Surrogate-model predictions

Ti8C5(01-15) on Rb2PtS2(011)
functional: ML-predicted r2SCAN+rVV10
remark: this method failed a lab check: work of separation
W_sep: 1.14 J/m2

LaSe(100) on TiRe(110)
functional: ML-predicted r2SCAN+rVV10
W_sep: 2.33 J/m2

I4/mcm CuAl2(110) on P63/mmc MnBi(10-10)
functional: ML-predicted r2SCAN+rVV10
W_sep: 1.26 J/m2

NbRu(101) on Zr5Te4(100)
functional: ML-predicted r2SCAN+rVV10
W_sep: 1.82 J/m2